Neural-network predictions for possibly hypothetical materials.

With ML-r2SCAN, we obtain for the neutral sulfur vacancy in NbS₂ (P2₁/c) (S-rich) a formation enthalpy of 2.4 eV.

Calculations on a neutral Se vacancy in SrHf18Se29 (F222) (Se-rich) with ML-r2SCAN yield a formation enthalpy of 4.0 eV.

With ML-HSE06, we obtain for the neutral oxygen vacancy in PbV₂O₆ (C222₁) (O-rich) a formation enthalpy of 3.5 eV.

Calculations on the neutral oxygen vacancy in SrLaFeMoO₆ (P2₁) (O-rich) with ML-r2SCAN+U yield a formation enthalpy of 4.9 eV.

With ML-r2SCAN+rVV10, we obtain for the neutral gallium vacancy in Ag₂GaInTe₄ (I4̄) (Ga-rich) a formation enthalpy of 2.5 eV.

Calculations on a neutral Se vacancy in AgCu2VSe4 (P-42m) (Se-rich) with ML-r2SCAN yield a formation enthalpy of 2.9 eV.

Calculations on the neutral rhodium vacancy in Rh₄PdGa₃ (P4/mmm) (Rh-rich) with ML-PBEsol yield a formation enthalpy of 0.9 eV.

Calculations on the neutral lutetium vacancy in Lu₆MoSb₂ (P6̄2m) (Lu-rich) with ML-r2SCAN yield a formation enthalpy of 2.0 eV.

With ML-r2SCAN, we obtain for a neutral Ru vacancy in Ti2Ru3As (P4/mmm) (Ru-rich) a formation enthalpy of 0.5 eV.

With ML-r2SCAN, we obtain for the neutral strontium vacancy in Sr₂Pt₂Al (Fdd2) (Sr-rich) a formation enthalpy of 2.1 eV.

With ML-r2SCAN+rVV10, we obtain for a neutral O vacancy in PbSc2O4 (Pnma) (O-rich) a formation enthalpy of 5.5 eV.

With ML-r2SCAN, we obtain for the neutral germanium vacancy in BaGe (Cmcm) (Ge-rich) a formation enthalpy of 1.8 eV.

Calculations on the neutral oxygen vacancy in KBa₇Bi₄V₄O₂₄ (P4̄3m) (O-rich) with ML-r2SCAN yield a formation enthalpy of 0.5 eV.

With ML-r2SCAN, we obtain for the neutral beryllium vacancy in Zr₃Be₃RhSN₂ (Cmcm) (Be-rich) a formation enthalpy of 1.1 eV.

With ML-r2SCAN+rVV10, we obtain for the neutral sulfur vacancy in SiSb₃Os₄S₄ (P1̄) (S-rich) a formation enthalpy of 4.0 eV.

With ML-r2SCAN+rVV10, we obtain for a neutral Ca vacancy in Ca3N (P63/mcm) (Ca-rich) a formation enthalpy of 1.6 eV.

Calculations on the neutral silicon vacancy in Cu₂SiO₃ (C2) (Si-rich) with ML-r2SCAN yield a formation enthalpy of 8.2 eV.

With ML-r2SCAN, we obtain for the neutral nitrogen vacancy in ZrNbN₂ (P4/nmm) (N-rich) a formation enthalpy of 2.0 eV.

With ML-r2SCAN, we obtain for the neutral selenium vacancy in BaPdSe₂ (P3̄c1) (Se-rich) a formation enthalpy of 2.3 eV.

Calculations on the neutral oxygen vacancy in Dy₂LiTi₈O₁₆ (P2₁/c) (O-rich) with ML-r2SCAN yield a formation enthalpy of 6.1 eV.

With ML-r2SCAN, we obtain for the neutral sulfur vacancy in SrCa₂S₃ (P3̄m1) (S-rich) a formation enthalpy of 5.3 eV.

With ML-r2SCAN, we obtain for a neutral Ti vacancy in Ti3NbZn8Ga4 (Fm-3m) (Ti-rich) a formation enthalpy of 1.5 eV.

With ML-r2SCAN, we obtain for a neutral U vacancy in Na3U2TaN6 (C2/m) (U-rich) a formation enthalpy of 6.2 eV.

With ML-r2SCAN, we obtain for the neutral nitrogen vacancy in YMo₃N₆ (P6₃/mcm) (N-rich) a formation enthalpy of -0.2 eV.